Neural-network predictions for real and hypothetical materials (not simulated directly)

[ML-HSE06 + SOC] In0.375Al0.3125Ga0.3125P–InxAl1−xAs (x = 0.3125) heterointerface, pseudomorphic on GaAs(001) (remark: this method failed a lab check): ΔEc (In0.3125Al0.6875As relative to In0.375Al0.3125Ga0.3125P) = 0.03 eV
[ML-HSE06 + SOC] GaAs–AlxGa1−xP (x = 0.875) heterointerface, pseudomorphic on GaAs(001) (remark: this method failed a lab check): ΔEc (Al0.875Ga0.125P relative to GaAs) = -0.28 eV